Estimates for ideal, clean interfaces

orthorhombic FeAl3Si2(001) deposited on cubic ScS(100) by estimated r2SCAN+rVV10 -> work of separation 1.43 J/m²
bcc V(111) deposited on hexagonal CaAgAs(10-10) by estimated r2SCAN+rVV10 (remark: this method failed a lab check: work of separation) -> work of separation 3.24 J/m²
hexagonal Sr(10-11) deposited on tetragonal Mo5Si3(110) by estimated r2SCAN+rVV10 -> work of separation 2.15 J/m²
Pt(111)/LiTaO3(10−10) interface by estimated r2SCAN+rVV10 (remark: this method failed a lab check: a work of adhesion's change between two substrates) -> work of separation 1.17 J/m²
Cmcm YGe3(010) on R-3m RbHoS2(11-20) by estimated r2SCAN+rVV10 (remark: this method failed a lab check: work of separation) -> work of separation 1.15 J/m²
B2 TiRe(100) deposited on monoclinic ScNbO4(11-1) by estimated r2SCAN+rVV10 (remark: this method failed a lab check: work of separation) -> work of separation 2.31 J/m²
cubic FeNi3(111) deposited on hexagonal Be(0001) by estimated r2SCAN+rVV10 -> work of separation 4.49 J/m²
rutile IrO2(101) deposited on hexagonal WN(10-12) by estimated r2SCAN+rVV10 -> work of separation 4.95 J/m²
orthorhombic Mo2C(010) deposited on paraelectric BaAl2O4(0001) by estimated r2SCAN+rVV10 (remark: this method failed a lab check: work of separation) -> work of separation 2.18 J/m²
cubic HfW2(110) deposited on cubic InSb(110) by estimated r2SCAN+rVV10 (remark: this method failed a lab check: work of separation) -> work of separation 2.8 J/m²
monoclinic Pt3Si(11-1) deposited on tetragonal TiSb2(112) by estimated r2SCAN+rVV10 -> work of separation 2.59 J/m²
hexagonal SrPd5(10-10) deposited on trigonal CaCd2P2(10-11) by estimated r2SCAN+rVV10 (remark: this method failed a lab check: work of separation) -> work of separation 2.44 J/m²
monoclinic Nb2Se(100) deposited on hexagonal Hf5Ge3(10-10) by estimated r2SCAN+rVV10 -> work of separation 2.87 J/m²
Fm-3m Rh2P(100) on Fm-3m ScSe(100) by estimated r2SCAN+rVV10 -> work of separation 3.07 J/m²
fcc Pt(111) deposited on hexagonal Re(10-10) by estimated r2SCAN+rVV10 -> work of separation 5.48 J/m²
V(110)/BaF2(110) interface by estimated r2SCAN+rVV10 (remark: this method failed a lab check: a work of adhesion's change between two substrates) -> work of separation 0.69 J/m²
hexagonal InN(11-20) deposited on fluorite-type HgF2(110) by estimated r2SCAN+rVV10 -> work of separation 1.88 J/m²
cubic ErSb(100) deposited on zinc-blende AlSb(100) by estimated r2SCAN+rVV10 (remark: this method failed a lab check: work of separation) -> work of separation 1.2 J/m²
cubic LuRh2(100) deposited on spinel ZnCr2O4(100) by estimated r2SCAN+rVV10 (remark: this method failed a lab check: work of separation) -> work of separation 3.32 J/m²
tetragonal SnO2(100) deposited on cubic InSb(110) by estimated r2SCAN+rVV10 -> work of separation 0.86 J/m²
bcc Cs(110) deposited on cubic La2Hf2O7(110) by estimated r2SCAN+rVV10 (remark: this method failed a lab check: work of separation) -> work of separation 0.42 J/m²
CuZn(110)/LaGaO3(120) interface by estimated r2SCAN+rVV10 (remark: this method failed a lab check: a work of adhesion's change between two substrates) -> work of separation 1.15 J/m²
La(111)/HfSiO4(100) interface by estimated r2SCAN+rVV10 (remark: this method failed a lab check: a work of adhesion's change between two substrates) -> work of separation 1.45 J/m²
Ta(110) on Al-ended Nb2AlC(0001) (211 MAX structure) by estimated r2SCAN+rVV10 (remark: this method has passed no lab check, and failed one on pairs that react) -> work of separation 4.4 J/m²